crystal  theory  remark  hole injection barrier [eV]
CsCl-type TiTc(100)/tetragonal CdZnTe2(112) [zincblende (110)] contact  ML-r²SCAN+rVV10 with HSE06 band edges  this method failed a lab check  1.05
MgCu2-type ZrW2(111)/trigonal GeO2(10-10) contact  ML-r²SCAN+rVV10 with HSE06 band edges  this method failed a lab check  4.82